Values estimated by a neural network for materials that may not exist (not first-principles results)

Calculations on a neutral Co vacancy defect in hexagonal Co$_3$Ni (P6$_3$/mmc, hexagonal) (Co-rich) with ML-DFT (r2SCAN) yield an E$_{form}$ of 1.92 eV.
Calculations on a neutral Se vacancy defect in rhombohedral ScInSe$_3$ (R3m, rhombohedral) (Se-rich) with ML-r²SCAN+rVV10 yield an E$_{form}$ of 1.95 eV.
Calculations on a neutral Ga vacancy defect in orthorhombic LaGaO$_3$ (Pnma, orthorhombic) (Ga-rich) with ML-DFT (r2SCAN) yield an E$_{form}$ of 9.10 eV.
With ML-DFT (r2SCAN), we obtain for a neutral O vacancy defect in rhombohedral Bi$_2$MnPdO$_6$ (R3, rhombohedral) (O-rich) an E$_{form}$ of 1.87 eV.